Estimates from a network trained on simulations for known or invented materials (not calculations)

C16H17BrO (P-1)
functional: ML-r2SCAN+rVV10
mean electron effective mass: 6.3 electron masses

Sc6YS4 (I4/mmm)
functional: ML-r2SCAN+rVV10
shear modulus: 50 GPa

AcO(NO3) (P-62c)
functional: ML-r²SCAN
electronic permittivity: 3.27

AlC8 (P6/mmm), (11-21) surface
functional: ML-r²SCAN
work function: 4.15 eV

YGa2/AlN(10-10) interface
functional: ML-r2SCAN with HSE06 band edges
remark: this method failed a lab check
electron barrier: 2.42 eV

Al0.125Ga0.875As/Al0.4375Ga0.5625As0.8125Sb0.1875 on In0.25Al0.75As(001)
functional: ML-HSE06 + SOC
remark: this method failed a lab check
electron barrier from the first layer into the second: 0.36 eV

Sr2Pb2SeS3 (P1)
functional: ML-r2SCAN+rVV10
bulk modulus: 48.6 GPa

CaZrIr4 (F-43m)
functional: ML-r²SCAN
plasma frequency: 2.90 eV

Sc2RuAl (P312), (2-1-12) surface
functional: ML-r²SCAN
work function: 3.52 eV

PdTc2F9 (P6_3/m)
functional: ML-r²SCAN
remark: without LO-TO splitting
highest zone-center phonon frequency: 637 cm⁻¹

bilayer TiTeSe4
functional: ML-r2SCAN+rVV10
remark: this method failed a lab check
work of separation: 0.293 J/m²

HfRhAu (I4mm)
functional: ML-r²SCAN
resistivity at 300 K: 21.2 μΩ cm

Ba2Sb2O7 (Imma)
functional: ML-r2SCAN+rVV10
shear modulus: 79 GPa

C11H11BrO2As (P-1)
functional: ML-r2SCAN+rVV10
hole mass: 7.3 m_e

Zn(0001) on top of LiYF4(112)
functional: ML-r2SCAN+rVV10
remark: this method failed a lab check
work of separation: 0.31 J/m²

melt-quenched amorphous Si28H30N29C13 (ρ = 2.342 g/cm³)
functional: ML-r²SCAN
remark: a learned potential made the glass
static dielectric constant: 6.50

LiMgAsTe3 (P6322)
functional: ML-r2SCAN+rVV10
bulk modulus: 38.3 GPa

La2Sc42CoGe10 (C2/m)
functional: ML-r²SCAN
resistivity at 300 K: 234 μΩ cm

Li5AsO (Ama2), (110) surface
functional: ML-r²SCAN
surface energy: 0.59 J/m²

Ba(110) on top of MgWO4(−111)
functional: ML-r2SCAN+rVV10 with HSE06 band edges
electron barrier: 0.39 eV

WSe2 monolayer in contact with RhTe2
functional: ML-r2SCAN+rVV10
unrelaxed work of separation: 0.32 J/m²

PbO (Pbcm), Tl_Pb
functional: ML-r2SCAN+rVV10 with HSE06 band edges
remark: further charges may be stable
transition level above valence band (0/-1): 0.88 eV

AgCuCdPSe4 (I-4)
functional: ML-r2SCAN+rVV10
hole mass: 1.01 m_e

CrO2F2 (Cmcm)
functional: ML-r2SCAN and r2SCAN+rVV10
static dielectric constant: 5.51

MnSnVF6 (P-31c)
functional: ML-r2SCAN+U and HSE06
static dielectric constant: 17.0

bilayer TaSe2I2
functional: ML-r2SCAN+rVV10
remark: this method failed a lab check
work of separation: 0.233 J/m²

Sr2Zn4InAg3 (P-4m2)
functional: ML-r²SCAN
bulk modulus: 56 GPa

a-SiO2/bismuth oxide/a-HfO2 heterostructure with an interlayer cation sheet density of 10.9×10¹⁴ cm⁻²
functional: ML-r²SCAN
remark: a learned potential made the glass; this method failed a lab check; the HfO2 is largely crystalline
threshold shift: -0.719 V

Pa-3 PdAs2(100)/Im-3m Mo(100) interface
functional: ML-r2SCAN+rVV10
remark: this method failed a lab check
work of separation: 3.52 J/m²

melt-quenched amorphous 40HfO2–30TiO2–19ZrO2–11WO3 (mol%)
functional: ML-r²SCAN
remark: a learned potential made the glass
static dielectric constant: 21.0

amorphous Co65N19Ta16
functional: ML-r²SCAN
remark: a learned potential made the glass
density: 10.46 g/cm³

V3B2/3C-SiC(110) interface
functional: ML-r²SCAN
interface energy: 2.59 J/m²